compound	functional	remark	electron Schottky barrier [eV]
ScRh/3C-SiC (001) Schottky contact	ML-r2SCAN with HSE06 band edges	this method failed a lab check	0.4
AuIn₂/6H-SiC (0001) Schottky contact	ML-r2SCAN with HSE06 band edges	this method failed a lab check	1.1
PdSn4 on c-BN(001)	ML-r2SCAN with HSE06 band edges	this method failed a lab check	3.3
IrGe/c-BN (001) Schottky contact	ML-r2SCAN with HSE06 band edges	this method failed a lab check	3.5